* ThHfN2Te (Pmmm): ML-r²SCAN me* 0.68 m₀
* Ag2SiTeSe2 (Imm2): ML-r2SCAN+rVV10 me* 0.135 m₀
* RbGaSe2O8 (P-3): ML-r²SCAN me* 0.56 m₀
* Li3Bi2P3O12 (R-3): ML-r²SCAN me* 2.08 m₀